Neural-network predictions for real and hypothetical materials (not simulated directly):

[ML-r²SCAN+rVV10 and r²SCAN] ordered Mg0.5Zn0.5Se in P-4m2: largest harvesting figure = 0.45 GPa
[ML-r²SCAN and HSE06] Sb3MnAlS7 in P63: largest harvesting figure = 0.97 GPa
[ML-r²SCAN+rVV10 and r²SCAN] Mg4Te3S in Pmn21: largest harvesting figure = 1.52 GPa
[ML-r²SCAN+rVV10 and r²SCAN] tungsten sulfoselenide (WSeS) in R3m: largest harvesting figure = 1.08 GPa
[ML-r²SCAN+rVV10 and r²SCAN] ZnAl2Te4 in I-42m: largest harvesting figure = 0.04 GPa
[ML-r²SCAN+rVV10 and r²SCAN] BaSr3As2O in P1: largest harvesting figure = 2.07 GPa
[ML-DFT (r2SCAN)] ScNbO3 in P1: largest harvesting figure = 5.62 GPa
[ML-r²SCAN+rVV10 and r²SCAN] Ba5BeSb2As2 in Cmc21: largest harvesting figure = 0.43 GPa
[ML-r²SCAN and HSE06] AgMgAs2O7 in C2: largest harvesting figure = 5.33 GPa
[ML-r²SCAN+U and HSE06] LiCrTc2O6 in R3: largest harvesting figure = 2.61 GPa
[ML-DFT (r2SCAN)] Sb2HfO5 in Cmc2_1: largest harvesting figure = 6.30 GPa
[ML-r²SCAN+U+rVV10 and HSE06] Mg3VSe4 in P-43m: largest harvesting figure = 0.79 GPa
[ML-DFT (r2SCAN)] Sc3GaS6 in R3: largest harvesting figure = 0.73 GPa
[ML-DFT (r2SCAN)] BaTlF5 in P2_1: largest harvesting figure = 2.43 GPa
[ML-DFT (r2SCAN)] AgZnPS4 in I-4: largest harvesting figure = 0.75 GPa
[ML-r²SCAN+rVV10 and r²SCAN] W7TcSe16 in P-6m2: largest harvesting figure = 0.02 GPa